These calculated values have been blurred a little, so none is exact

Compound; Symmetry; System; Functional; Remark; Energy released by the reaction N_O(+2) + N_O(+2) → N_O–N_O(+4) [eV]
HfO2; Pca21; N on O's site next to N on O's site; approximate HSE06; N_O–N_O(+4) may not be converged; 2.75